Machine-learning estimates, not calculations

ML-estimated r2SCAN+rVV10 predicts that CuZn(110) on an YF$_3$(001) substrate (remark: this method failed a lab check: a work of adhesion's change between two substrates) has a work of separation (WoS) of 0.57 J/m².